These calculated values have been blurred a little, so none is exact

Compound, Symmetry, Case, Method, Remark, Result
m-HfO₂, -, complex of a substitutional nitrogen impurity at the oxygen site and a substitutional nitrogen impurity at the oxygen site, approximate DFT-HSE06, -, E(+2/+1) - E_VBM 2.8 eV
Ge, -, "lithium diffusing interstitially, +1 charge state", approximate DFT-r2SCAN, -, ΔE_m for 3D migration 0.41 eV
MgO, Fm-3m, Ga on Mg's site next to Ti on Mg's site, approximate DFT-HSE06, -, E_CBM - E(+3/+2) 3.69 eV
α-quartz SiO₂, No. 154, complex of a substitutional magnesium impurity at the silicon site and a substitutional arsenic impurity at the silicon site, approximate DFT-HSE06, the host may rearrange around As_Si–Mg_Si(+2); the host may rearrange around As_Si–Mg_Si(+1), E(+2/+1) - E_VBM 0.27 eV